bismuth trioxide(11-1) surface (Pc), from the bulk band edges by ML-hybrid DFT (HSE06) -> valence band maximum below the vacuum level 5.64 eV